Estimated by a model fitted to DFT

tetragonal Pd₄Se(001)/monoclinic CoGe(100)
functional: estimated r2SCAN+rVV10
ideal work of separation: 3.62 J/m²

fcc Pt(110)/rhombohedral KPrS₂(0001)
functional: estimated r2SCAN+rVV10
remark: this method failed a lab check: work of separation
ideal work of separation: 0.69 J/m²

cubic LaNi₂(100)/AlB2-type ThNi₂(101̄1)
functional: estimated r2SCAN+rVV10
ideal work of separation: 2.69 J/m²

tetragonal Hf₃Ge₂(111)/PbFCl-type NdOCl(001)
functional: estimated r2SCAN+rVV10
remark: this method failed a lab check: work of separation
ideal work of separation: 0.74 J/m²

R-3c Ni3C(01-12) on I-42d ZnCN2(110)
functional: estimated r2SCAN+rVV10
remark: this method failed a lab check: work of separation
ideal work of separation: 1.36 J/m²

P6/mmm TaB2(0001) on P63/mcm Y5Si3(0001)
functional: estimated r2SCAN+rVV10
ideal work of separation: 3.72 J/m²

bct Pa(110)/hexagonal Hf₅Ge₃(0001)
functional: estimated r2SCAN+rVV10
ideal work of separation: 3.31 J/m²

PbFCl-type NdOCl(001)/cubic GeTe(100)
functional: estimated r2SCAN+rVV10
ideal work of separation: 0.44 J/m²

B₂₇-TiB(001)/cubic Cs₂GeF₆(110)
functional: estimated r2SCAN+rVV10
remark: this method failed a lab check: work of separation
ideal work of separation: 0.93 J/m²

cubic RuAl(111)/rhombohedral KDyS₂(0001)
functional: estimated r2SCAN+rVV10
remark: this method failed a lab check: work of separation
ideal work of separation: 0.92 J/m²

hexagonal SrAgP(101̄0)/tetragonal InGaAs₂(100) [zincblende (110)]
functional: estimated r2SCAN+rVV10
ideal work of separation: 0.66 J/m²

α-Ga(001)/CrB-type TaB(001)
functional: estimated r2SCAN+rVV10
ideal work of separation: 3.05 J/m²